Surrogate-model predictions

| formula | symmetry | case | functional | remark | result |
|---|---|---|---|---|---|
| 2H-WS₂ | - | (P_W–Cuᵢ) defect complex | ML-estimated HSE | - | binding energy of the complex (Fermi energy at the conduction band edge, energy released on pairing) 0.69 eV |
| zinc-blende GaSb | F-43m | Ca on Ga's site next to Zr on Ga's site | ML-estimated HSE | - | binding energy of the complex (Fermi energy at the valence band edge, energy released on pairing) 0.23 eV |
| bixbyite In₂O₃ | - | (Re_In–Nᵢ) defect complex | ML-HSE | shallow levels aren't counted | (3+/2+) level relative to the valence band maximum 1.53 eV |
| β-Ga2O3 | C2/m | Cl on O's site next to Te on O's site | ML-HSE | - | binding energy of the complex ((Cl_O-Te_O)[5+] from Cl_O[1+] + Te_O[4+], energy released on pairing) -0.77 eV |
| α-quartz SiO₂ | No. 154 | (Ca_Si–Mg_Si) defect complex | ML-predicted HSE | - | binding energy of the complex (neutral defects, energy released on pairing) 3.9 eV |
| MgO | No. 225 | (C_Mg–Coᵢ) defect complex | ML-estimated HSE | shallow levels aren't counted | (1−/2−) level relative to the valence band maximum 5.61 eV |
| 2H-WSe₂ | - | (Mo_W–Ta_W) defect complex | ML-predicted HSE | - | binding energy of the complex (neutral defects, energy released on pairing) -0.16 eV |
| monoclinic ZrO₂ | No. 14 | manganese hopping between interstitial positions, net charge 0 | ML-HSE | - | migration barrier 2.52 eV |
| InP | F-43m | Mo migration by the interstitial mechanism, zinc-blende, charge +1 | ML-r²SCAN | - | migration barrier 1.01 eV |
| monoclinic HfO₂ | No. 14 | (F_O–La_Hf) defect complex | surrogate HSE | shallow levels aren't counted | (2+/1+) level's depth below the conduction band minimum 5.49 eV |
| w-AlN | - | (Be_Al–Ni_Al) defect complex | ML-estimated HSE | - | binding energy of the complex (Fermi energy at mid-gap, energy released on pairing) -0.42 eV |
| zinc-blende GaP | No. 216 | (As_Ga–Hᵢ) defect complex | ML-HSE | - | binding energy of the complex ((As_Ga-Hᵢ)[1+] from As_Ga[0] + Hᵢ[1+], energy released on pairing) 1.42 eV |
| InGaZnO₄ | No. 10 | (Ba_Zn–Na_Ga) defect complex, long-range-ordered alloy | ML-predicted HSE | shallow levels aren't counted | (0/1−) level relative to the valence band maximum 1.03 eV |
| HfZrO₄ | No. 7 | (As_O–Oᵢ) defect complex, long-range-ordered alloy | ML-predicted HSE | - | binding energy of the complex ((As_O-Oᵢ)[1+] from As_O[1+] + Oᵢ[0], energy released on pairing) 2.97 eV |
| fluorite CeO₂ | - | (Clᵢ–Fᵢ) defect complex | ML-HSE | shallow levels aren't counted | (0/1−) level relative to the valence band maximum 2.72 eV |
| 4H-SiC | - | (Cu_Si–Oᵢ) defect complex | estimated HSE | - | binding energy of the complex (Fermi energy at mid-gap, energy released on pairing) 1.11 eV |
| 2H-MoS₂ | - | (Nb_Mo–Liᵢ) defect complex | ML-predicted HSE | - | binding energy of the complex (neutral defects, energy released on pairing) 1.81 eV |
| HfSiO4 | I41/amd | S on O's site next to Si on Hf's site | ML-predicted HSE | - | binding energy of the complex (Fermi energy at the valence band edge, energy released on pairing) 2.04 eV |
| zinc-blende GaAs | No. 216 | (Cl_As–Mnᵢ) defect complex | ML-HSE | - | binding energy of the complex ((Cl_As-Mnᵢ)[3+] from Cl_As[2+] + Mnᵢ[1+], energy released on pairing) -0.38 eV |
| hexagonal La₂O₃ | No. 164 | (P_O–Clᵢ) defect complex | ML-predicted HSE | shallow levels aren't counted | (0/2−) level's depth below the conduction band minimum 2.17 eV |
| rhombohedral LaAlO₃ | No. 167 | (Br_O–Cu_La) defect complex | ML-HSE | - | binding energy of the complex (neutral defects, energy released on pairing) 5.79 eV |
| rhombohedral LiTaO₃ | No. 161 | manganese hopping between interstitial positions, triply positive | ML-estimated HSE | - | migration barrier 1.8 eV |
| sinoite (Si₂N₂O) | - | (Lu_Si–S_O) defect complex | ML-HSE | - | binding energy of the complex (neutral defects, energy released on pairing) 1.37 eV |
| diamond-cubic Ge | Fd-3m | S on Ge's site next to interstitial O | ML-estimated HSE | shallow levels aren't counted | (1+/0) level relative to the valence band maximum 0.3 eV |